Q: What does ML-r2SCAN meta-GGA give for MgMoO4 [Pc]?
A: The conduction-band effective mass is 4.4 m0.

Q: What does ML-r2SCAN+U give for Li4TiO4 [P-1]?
A: The conduction-band effective mass is 5.2 m0.

Task: estimate the ML-r2SCAN meta-GGA result for Tb(OH)3 [P6_3/m].
Answer: conduction-band effective mass 0.56 m0

Task: estimate the ML-r2SCAN meta-GGA result for Ba6Fe5O15 [P-4].
Answer: conduction-band effective mass 6.3 m0